Estimates, from a fitted model

This thesis concerns Pr$_8$CuBrCl$_{10}$C$_4$, which has an ML-estimated Debye temperature of 282 kelvin.
Furthermore, CaH$_4$I$_2$O$_2$ exhibits an ML-estimated formation enthalpy of -1.27 eV per atom.
At ambient conditions the ML-estimated band gap of Ca2Ge0.8Si0.2S4 is 3.0 eV.
Typical value at room temperature, ML-estimated a-axis lattice constant of CsTmO$_2$ (R$\bar{3}$m, No. 166): 3.482 angstroms
KSrBr$_3$ has an ML-estimated melting point of 851 K.
Take the ML-estimated band-gap energy of NaSb$_{0.95}$Bi$_{0.05}$Te$_2$ to be 0.65 electron volts.
Does anyone have the ML-estimated E_g of Ba$_3$AuO$_4$Br handy?
It's 2.21 electron-volts.
TbBeBr5: ML-estimated relative permittivity = 6.7